Estimated by a model fitted to DFT

1. P4/nmm PrOI(001) on Pnma SnSe(100): estimated r2SCAN+rVV10 work of separation per unit area 0.21 J m-2
2. hexagonal CdSe(0001)A on Mg4Ta2O9(0001): estimated r2SCAN+rVV10 work of separation per unit area 0.63 J m-2
3. Ia-3 Ho2O3(110) on F-43m AlP(110): estimated r2SCAN+rVV10 work of separation per unit area 1.93 J m-2
4. Mg(0001) on YScO3(110): estimated r2SCAN+rVV10 (remark: this method failed a lab check: work of separation) work of separation per unit area 0.99 J m-2
5. ZrTe5(010) on Sb2TeSe2(0001): estimated r2SCAN+rVV10 (remark: this method failed a lab check: work of separation) work of separation per unit area 0.23 J m-2
6. Fm-3m TaC(100) on R32 Ni3S2(10-11): estimated r2SCAN+rVV10 work of separation per unit area 1.53 J m-2
7. Pd3S(001) on HfSiS(001): estimated r2SCAN+rVV10 work of separation per unit area 1.21 J m-2
8. Ca4As2O(001) on Ag2GeO3(001): estimated r2SCAN+rVV10 work of separation per unit area 2.07 J m-2
9. AlSb(100) on Cu2CdSnTe4(001): estimated r2SCAN+rVV10 work of separation per unit area 1.6 J m-2
10. SrZnO2(001) on CoAl2O4(111): estimated r2SCAN+rVV10 work of separation per unit area 1.83 J m-2
11. Fd-3m Ge(100) on Cmcm AgCuS(110): estimated r2SCAN+rVV10 work of separation per unit area 1.61 J m-2
12. Hf(0001) deposited on NaF(110): estimated r2SCAN+rVV10 (remark: this method failed a lab check: a work of adhesion's change between two substrates) interface separation energy 0.93 J m-2
13. Al(111) on AgAlTe2(103): estimated r2SCAN+rVV10 (remark: this method failed a lab check: work of separation) work of separation per unit area 0.78 J m-2
14. CoSi(110) on Ga4GeO8(001): estimated r2SCAN+rVV10 (remark: this method failed a lab check: work of separation) work of separation per unit area 1.9 J m-2
15. Fm-3m Rh2P(100) on Pm-3m ScAl3(100): estimated r2SCAN+rVV10 work of separation per unit area 6.17 J m-2
16. Ta(110) on SrNiF6(11-20): estimated r2SCAN+rVV10 (remark: this method failed a lab check: work of separation) work of separation per unit area 5.16 J m-2